compound & space group & theory & remark & result \\
\hline
OsZnMg₂O₆ & P3̄1m & ML-r2SCAN & - & modulus of rigidity (G) 59 GPa \\
a-As₂₂Sb₁₅S₇Se₄₁Te₁₅ & - & ML-r²SCAN+D3 & a learned potential made the glass & predicted bandgap without tail states 1.40 eV \\
PuScTl₂Se₄ & P2/m & ML-r²SCAN+rVV10 & - & electron effective mass 7.7 m0 \\
Y4CoAl14 & P4/mnc & ML-r2SCAN & - & incompressibility 88 GPa \\